# Values estimated by a neural network

UFr2I2Cl4 (space group P2) by ML-r²SCAN+U → magnetic moment 0.217 μ_B/atom
C6H2KN3O7 (space group P21/m) by ML-HSE06 hybrid DFT → predicted minimum direct band gap 2.80 eV
La3Co2Ga9 (space group Immm) by ML-r2SCAN meta-GGA → λ at the reflectance dip 567 nm
VInMg2O6 (space group Cm) by ML-r²SCAN+U → phonon free energy at 1000 K -194 meV/atom